In place of calculations or measurements, all entries below give a machine-learned model's estimate of what the named method would yield. Some random noise has been added.

When one Li atom in place of a host Si atom immediately neighbouring one La atom in place of a host Si atom in SiGe, ordered as zinc blende (the real alloy is random) (remark: all defects neutral) is treated with estimated HSE06, the pairwise binding energy is 1.77 eV.
Method: estimated HSE06; property: interstitial detachment energy (cost of moving the added interstitial far from the cluster, all species neutral); structure: a single Ru interstitial bound to the vacancy-dopant cluster S2V in Si (Fd-3m); value: about 2.1 eV.
Estimated HSE06 predicts the capture energy (drop in energy on adding one neutral interstitial to the neutral cluster) for Ge (Fd-3m) containing a single S interstitial attached to the vacancy-dopant cluster Sb4V to be 0.4 eV.
We report the estimated HSE06 total vacancy-dopant binding energy for a dopant-vacancy complex of composition P2V in Si (Fd-3m) (remark: all defects neutral) as about 3.5 eV.
